{"formula": "a-Ta0.46Bi0.39Ti0.15O2.035", "xc": "ML-r²SCAN+rVV10", "remark": "a learned potential made the glass", "formation energy [eV/atom]": -2.55}
{"formula": "amorphous C59B36Al5 oxide", "xc": "ML-r²SCAN+rVV10", "remark": "a learned potential made the glass", "formation energy [eV/atom]": -2.32}
{"formula": "amorphous La49Si45Al6 oxynitride with 21% N", "xc": "ML-r²SCAN+rVV10", "remark": "a learned potential made the glass", "formation energy [eV/atom]": -3.01}
{"formula": "a-Ti0.52Si0.28Pb0.2O1.8", "xc": "ML-r²SCAN+rVV10", "remark": "a learned potential made the glass", "formation energy [eV/atom]": -2.93}